Compound; Symmetry; Case; Theory; Remark; Result
Ba2HoInSe5; Cmc2_1, No. 36; -; ML-r²SCAN+rVV10; 4f levels left out; predicted band gap 1.62 eV
amorphous Mg57Si24La19 oxide; -; -; an ML model of a learned potential; -; density 3.79 g/cm³
RaMg2S3; Immm, No. 71; -; ML-r²SCAN+rVV10; -; static permittivity 13.7
K3AlO3; C2/m, No. 12; -; ML-DFT-r2SCAN; -; hole mass 13.0 m_e
F-43m CuI(100) on P63/mmc InGaO3(11-20); -; -; ML-r²SCAN+rVV10 with HSE06 band edges; -; valence offset (film less substrate) 2.57 eV
amorphous La80Hf15Zr5 oxide; -; -; ML-DFT-r2SCAN; a learned potential made the glass; static dielectric constant 25.8
Cs3InF6; P2_1, No. 4; -; ML-DFT-HSE06; -; predicted band gap 7.08 eV
MgNi15Si8O32; Fmm2, No. 42; -; ML-r²SCAN+U; -; mean electron mass 9.0 electron masses
Sr2LaBiO6; R3, No. 146; -; ML-DFT-r2SCAN; -; hole mass 5.2 m_e
monolayer PbI2 in contact with Au(100); -; -; ML-r²SCAN+rVV10 with HSE06 band edges; this method failed a lab check; electron barrier 0.24 eV
AgTiCu4Pd2; P4/mmm, No. 123; -; ML-DFT-r2SCAN; -; shear modulus 52 GPa
NaSr2TiHg2PtO8; P-1; -; ML-DFT-HSE06; -; electronic permittivity 4.71
P3m1 CuScS2(11-20) on P63/mmc MoSe2(0001); -; -; ML-r²SCAN+rVV10 with HSE06 band edges; -; valence offset (film less substrate) 0.17 eV
K4MnS4; P42/nmc; -; ML-DFT-HSE06; -; predicted band gap 0.85 eV
Y2CuB4O10; P2_1/c, No. 14; -; ML-r²SCAN and HSE06; -; electronic permittivity 3.43
amorphous Sm2O3 on Ge; -; -; ML-r²SCAN with hybrid band edges; "a learned potential made the glass; this method failed a lab check; 4f levels left out"; electron barrier 2.30 eV
C18H32O22Y2(100) surface; P-1, No. 2; -; ML-r²SCAN+rVV10; -; ionization potential 6.18 eV
MgF2·2H2O; I-4m2; (001) surface; ML-r²SCAN+rVV10; -; ionization potential 7.45 eV
ZrSi(111) on RuSb2(110), coincidence cell 2; -; -; ML-r²SCAN+rVV10 with HSE06 band edges; this method failed a lab check; electron barrier -0.08 eV
LaInS2; I41/amd; -; ML-DFT-r2SCAN; -; predicted band gap 0.59 eV
Er4BaO2; P6_3/mmc, No. 194; -; ML-DFT-r2SCAN; -; shear modulus 29.4 GPa
NaKS; Pnma; K vacancy, in the growth that favours it most; ML-r²SCAN+rVV10 with HSE06 band edges; further charges may be stable; formation energy with Fermi level in mid gap 0.14 eV
CuZnGaSe3; Cm, No. 8; H_i defect, in the growth regime where the defect forms most readily; ML-r²SCAN with HSE06 band edges; further charges may be stable; formation energy with Fermi level in mid gap 1.80 eV
Mn2Ag3TePd3; P2_1/c, No. 14; -; ML-r²SCAN+rVV10; -; shear modulus 32.2 GPa